Estimates, from a fitted model

For each compound: ML-estimated bulk modulus [GPa]; ML-estimated volume per atom V₀ [Å³]; ML-estimated hardness [GPa]; ML-estimated modulus of rigidity [GPa]; ML-estimated thermal expansion coefficient [10⁻⁶ K⁻¹]
Li3NiH5 36.7 8.01 2.70 31 26
Ho2Si4N6Sn 131 13.27 13.3 90 5.6
Nd0.7Pr0.3GaO3 (space group R-3c) 177 11.79 9.6 90 10
Sc0.55Zr0.45F3.3 60 15.84 3.60 41 -1.5
Zn0.88Fe0.12Se 61 22.7 1.82 26 9
Ga2Lu3Ni6 122 15.31 7.7 58 13
SrSb2 32.9 31.4 1.80 20 17
MoAs4O12 41.8 13.34 4.62 32 12
SrVNO5 52 13.57 2.52 22 15
ScNi3B0.63C0.37 177 11.35 9.1 80 10
Cr2SiS4 47.2 18.62 3.98 33 13
Y2MgCo6Ge2C3 157 12.87 8.0 80 10
Mg7CoO8 162 9.50 10.0 120 11
TiO1.6S0.4 128 12.52 5.8 61 10
Cd0.72Be0.28S 71 21.4 2.09 24 6.6
GeO3Zn 195 10.09 9.8 64 8
neodymium digermanate (Nd2Ge2O7) 133 13.26 7.8 56 8
Pd4N 180 12.95 3.29 52 12
V3CrS6 (space group P6322) 87 16.27 5.6 52 13
W0.5Te0.5O3 87 12.25 8.3 90 7.2
BaZrBeCO6 90 12.62 6.2 45 11
ScGaS3 44.9 21.9 3.20 24 10
Tl9GdS6 26.5 27.9 0.75 12 19
NiGeO3 203 9.82 9.3 100 9